Surrogate-model predictions

Crystal	Method	Remark	Work of separation [J/m^2]
WTe2(001) (Pmn2_1)/ZrNi3(10-11) (P6_3/mmc)	ML-r²SCAN+rVV10	-	1.85
MnPt(110) (P4/mmm)/SrPd5(0001) (P6/mmm)	ML-r²SCAN+rVV10	-	3.75
ScSi(010) (Cmcm)/Nd2O3(01-11) (P-3m1)	ML-r²SCAN+rVV10	this method failed a lab check: work of separation	1.47
R-3 YI3(0001) on Fm-3m Ar(111)	ML-r²SCAN+rVV10	-	0.13
Pm-3m HfRu(110) on Cmcm ScSi(001)	ML-r²SCAN+rVV10	-	2.83
Pm-3m YMg(100) on P-43m Cu3VS4(100)	ML-r²SCAN+rVV10	this method failed a lab check: work of separation	2.6
Ba2Nb5O9(001) (P4/mmm)/FeNi3(111) (Pm-3m)	ML-r²SCAN+rVV10	-	2
MnSb(10-10) (P6_3/mmc)/CoGe2(110) (Cmce)	ML-r²SCAN+rVV10	-	2.13
NaLuS2(0001) (R-3m)/HfO2(10-1) (P2_1/c)	ML-r²SCAN+rVV10	-	0.51
Co2AlSi2(0001) (P-3m1)/Fe(100) (Im-3m)	ML-r²SCAN+rVV10	-	3.82
Bi2Ir2O7(100) (Fd-3m)/MgCu2(110) (Fd-3m)	ML-r²SCAN+rVV10	-	2.94
I41md TaP(101) on P42/nmc Nb4O5(201)	ML-r²SCAN+rVV10	-	2.54
P6/mmm LaCu2(0001) on I4/mmm Rb2HgO2(101)	ML-r²SCAN+rVV10	this method failed a lab check: work of separation	2.07
HgPo(110) (Fm-3m)/Hf(0001) (P6_3/mmc)	ML-r²SCAN+rVV10	-	2.77
Fm-3m Au(110) on R-3m Ba3As2O8(0001)	ML-r²SCAN+rVV10	this method failed a lab check: work of separation	0.52
Im-3m Ta(100) on Fm-3m BaS(100)	ML-r²SCAN+rVV10	this method failed a lab check: work of separation	1.09
Pnnm CrB4(101) on Pm-3m TmAu(100)	ML-r²SCAN+rVV10	-	3.36
YNi2(110) (Fd-3m)/P2O5(100) (Pnma)	ML-r²SCAN+rVV10	this method failed a lab check: work of separation	2.54
MoO2(10-1) (P2_1/c)/LaZn5(0001) (P6/mmm)	ML-r²SCAN+rVV10	-	2
CdTe(111)A (F-43m)/RuTe2(111) (Pa-3)	ML-r²SCAN+rVV10	-	1.21
Fm-3m Pb(111) on P-3m1 Li2CeP2(0001)	ML-r²SCAN+rVV10	this method failed a lab check: work of separation	0.65
Be(10-10) (P6_3/mmc)/CaH2(011) (Pnma)	ML-r²SCAN+rVV10	this method failed a lab check: work of separation	1.51
CuRhO2(10-11) (R-3m)/Ga2O3(100) (C2/m)	ML-r²SCAN+rVV10	-	1.36
Ta2N(10-10) (P-31m)/NbGe2(10-11) (P6_222)	ML-r²SCAN+rVV10	-	3.36
Ca3PN(110) (Pm-3m)/AgSbF6(110) (Ia-3)	ML-r²SCAN+rVV10	-	2.2
ThP(100) (Fm-3m)/BaCu2S2(100) (Pnma)	ML-r²SCAN+rVV10	this method failed a lab check: work of separation	1.83
P21/c SrBiO3(011) on Fd-3m ZnGa2O4(111)	ML-r²SCAN+rVV10	-	2.72
P63/mmc BN(0001) on P4/nmm BaHfN2(001)	ML-r²SCAN+rVV10	-	0.47
I-4 Zr3Te(110) on P-6m2 NbN(10-10)	ML-r²SCAN+rVV10	-	3.78
CuInSe2(110) (I-42d)/SrP(10-10) (P-62m)	ML-r²SCAN+rVV10	-	1.06
Fd-3m TiW(100) [bcc (100)] on Cmcm CaTi2O4(001)	ML-r²SCAN+rVV10	-	2.64
Ta2AlC(0001) (P6_3/mmc)/ZnSe(110) (F-43m)	ML-r²SCAN+rVV10	this method failed a lab check: work of separation	2.42